Estimated by a model fitted to DFT

Pa-3 MgTe2(100) on P21/m Zn3Mo2O9(10-2) | estimated r²SCAN+rVV10 | work of separation: 0.6 J/m²
hexagonal MnSb(10-10)/tetragonal AlGaAs2(100) [zincblende (110)] junction | estimated r²SCAN+rVV10 (remark: this method failed a lab check: work of separation) | work of separation: 1.5 J/m²